Surrogate-model predictions

With ML-r2SCAN, we obtain for Cu on Hf moving with a neighbouring V_Hf, q = -6 in monoclinic HfO2 a migration energy of 2.58 eV.
Calculations on the 1NN complex of substitutional In on the Si site with substitutional N on the C site in 4H-SiC with surrogate HSE06 yield a binding energy (positive if they attract) (between neutral defects) of 3.93 eV.